According to ML-HSE, K<sub>3</sub>CeCoAgS<sub>5</sub> (space group No. 43) has an estimated band gap E<sub>g</sub> of 1.88 eV. According to ML-r2SCAN+rVV10, the CoSi<sub>2</sub>(111)/α-In<sub>2</sub>Se<sub>3</sub> monolayer (octahedral In down) junction has a work of separation without relaxation of 1.21 J m-2. According to ML-r2SCAN+rVV10, Fr<sub>2</sub>PoCl<sub>6</sub> (space group No. 225) has a CBM effective mass of 0.72 m_e. According to ML-r2SCAN+rVV10 with HSE06 band edges, cubic GaP(110) with a cubic GaSb(100) overlayer, coincidence cell 2 has a valence band step from the substrate to the film of 0.86 eV. According to ML-r2SCAN+rVV10, ZnBi<sub>2</sub>Te<sub>4</sub> (zinc bismuth telluride) (space group No. 166) has a m<sub>h</sub> of 0.41 m_e. According to ML-r2SCAN+rVV10, a neutral Sc-site vacancy in Ag<sub>2</sub>GaScTe<sub>4</sub> (silver gallium scandium telluride) (space group No. 82) (scandium chemical potential at its upper limit) has a formation energy E<sub>f</sub> of 4.60 eV. At the ML-r²SCAN level, TiIn<sub>2</sub>AuS<sub>4</sub> (titanium indium gold sulfide) (space group No. 122) shows an average linear thermal expansion coefficient at 300 K of 13.6 ppm/K. According to ML-HSE06 with spin–orbit coupling, the interface of Si<sub>0.0625</sub>Ge<sub>0.9375</sub> with Si<sub>0.28125</sub>Ge<sub>0.71875</sub> (substrate: Si<sub>0.8125</sub>Ge<sub>0.1875</sub>(110)) (remark: this method failed a lab check) has a valence band step from the second layer to the first layer of 0.24 eV. According to ML-r2SCAN and HSE06, Ba4PdTaO8 (space group Cmmm, orthorhombic) has a high-frequency dielectric constant of 4.62. According to ML-r2SCAN+U, Zn<sub>3</sub>Ge<sub>2</sub>Ta<sub>2</sub>O<sub>12</sub> (space group No. 201) has a modulus of elasticity in shear of 107 GPa. At the ML-r2SCAN+rVV10 with HSE06 band edges level, orthorhombic Pd<sub>3</sub>Te<sub>2</sub>(010) on cubic GaN(110) (remark: this method failed a lab check) shows an n-type Schottky barrier of 1.28 eV. At the ML-HSE level, B8O (space group Pm) shows an estimated band gap E<sub>g</sub> of 2.89 eV. According to ML-r²SCAN, intermetallic Ti<sub>3</sub>Fe<sub>4</sub>Sn (space group No. 47) has an ω<sub>p</sub> of 3.41 eV. At the ML-r2SCAN with HSE06 band edges level, the O self-interstitial in Hf<sub>3</sub>SiO<sub>8</sub> (space group No. 71) (remark: further charges may be stable) shows a (0/1+) level relative to the valence band maximum of 0.90 eV. At the ML-HSE06+D3 level, Bi13P2S27 (space group R3) shows an E<sub>form</sub> of -0.30 eV atom⁻¹. At the ML-r2SCAN+rVV10 level, RbVOBr<sub>4</sub> (space group No. 5) shows a CBM effective mass of 3.6 m_e. At the ML-r²SCAN level, AgPdSnO<sub>4</sub> (silver palladium tin oxide) (space group No. 74) shows a CBM effective mass of 0.87 m_e. At the ML-r2SCAN+U level, Cd<sub>3</sub>NiO<sub>4</sub> (cadmium nickel oxide) (space group No. 65) shows an E<sub>form</sub> of -1.23 eV atom⁻¹. According to ML-r2SCAN+rVV10 with HSE06 band edges, MAX-phase Zr<sub>2</sub>InN(0001) on ReO3-type ScF<sub>3</sub>(110) (remark: this method failed a lab check) has an n-type Schottky barrier of 1.69 eV. At the ML-r²SCAN level, the sodium metaniobate (010) surface (space group No. 62) shows an E<sub>vac</sub> − E<sub>VBM</sub> of 5.59 eV. At the ML model of a learned potential level, melt-quenched amorphous SiSb<sub>3</sub>S<sub>6</sub> shows a density ρ of 3.36 g/cm^3. According to ML-r2SCAN+rVV10, a film of Al(001) on VN(110) (remark: this method failed a lab check) has a work of interfacial separation per unit area of 2.87 J m-2. According to ML-r2SCAN+rVV10 with HSE06 band edges, tetragonal YSi<sub>2</sub>(101) on monoclinic InGa<sub>3</sub>N<sub>4</sub>(010) [wurtzite (11-20)] (remark: this method failed a lab check) has an n-type Schottky barrier of 0.22 eV. According to ML-r2SCAN+rVV10, orthorhombic CaTiO<sub>3</sub>(001) grown on chalcopyrite MgGeAs<sub>2</sub>(110) (remark: this method failed a lab check) has an interface separation energy of 1.22 J m-2. According to ML-r2SCAN+rVV10, melt-quenched amorphous Sn<sub>27</sub>Si<sub>6.3</sub>O<sub>66.7</sub> (remark: a learned potential made the glass) has a formation energy E<sub>f</sub> of -1.93 eV atom⁻¹. At the ML-r2SCAN+rVV10 level, the Bi<sub>2</sub>PO<sub>5</sub>(OH) bilayer (remark: this method failed a lab check) shows a separation work of 0.436 J m-2. According to ML-HSE06 with spin–orbit coupling, the interface of Al<sub>0.5</sub>Ga<sub>0.5</sub>As with Si (substrate: GaAs(110)) (remark: this method failed a lab check) has a valence band step from the second layer to the first layer of -0.20 eV. At the ML-r²SCAN level, the intermetallic Ca<sub>3</sub>Mg<sub>3</sub>Al<sub>4</sub> (001) surface (space group No. 119) shows a work function of 3.32 eV. At the ML-r²SCAN level, ordered LiBr<sub>0.8</sub>Cl<sub>0.2</sub> (space group No. 156) shows a CBM effective mass of 0.44 m_e. According to ML-r2SCAN+rVV10, the TaS<sub>2</sub>Br<sub>2</sub> (-111) surface (space group No. 2) has an E<sub>vac</sub> − E<sub>VBM</sub> of 5.81 eV. According to ML-r2SCAN+rVV10 with HSE06 band edges, tetragonal Sn(110) on scheelite-type CaZnF<sub>4</sub>(101), coincidence cell 2 (remark: this method failed a lab check) has an n-type Schottky barrier of 2.52 eV. At the ML-r²SCAN level, crystalline HfMo on amorphous ZrO2 (remark: a learned potential made the glass) shows an ideal work of separation with unrelaxed surfaces of 4.16 J m-2.